OsNi7's ML-estimated melting point is 1583 K.
AlV2's ML-estimated melting point is 1792 K.